At the ML-r2SCAN+D3 level, a-S0.68As0.32 (remark: a learned potential made the glass) shows an energy of formation per atom of -0.03 eV atom⁻¹.
At the ML-r²SCAN level, amorphous silicon aluminum tantalum oxynitride (Si0.45Al0.44Ta0.11O0.976N0.573) (remark: a learned potential made the glass) shows an energy of formation per atom of -2.23 eV atom⁻¹.
According to ML-r²SCAN, amorphous Al64Mg23La13 oxynitride with 38% N (remark: a learned potential made the glass) has an energy of formation per atom of -2.37 eV atom⁻¹.
At the ML-r²SCAN level, amorphous lanthanum silicon oxynitride (La0.57Si0.43O1.063N0.434) (remark: a learned potential made the glass) shows an energy of formation per atom of -2.81 eV atom⁻¹.
At the ML-r²SCAN level, a-La0.36Al0.35Si0.23Y0.06Ox (remark: a learned potential made the glass) shows an energy of formation per atom of -3.37 eV atom⁻¹.
At the ML-r²SCAN level, amorphous Sb86Al14 oxide (remark: a learned potential made the glass) shows an energy of formation per atom of -1.93 eV atom⁻¹.
According to ML-r2SCAN+D3, a-Ge0.5Se0.33As0.09Si0.08 (remark: a learned potential made the glass) has an energy of formation per atom of -0.05 eV atom⁻¹.
According to ML-r²SCAN, amorphous Si63Mg37 oxide (remark: a learned potential made the glass) has an energy of formation per atom of -2.92 eV atom⁻¹.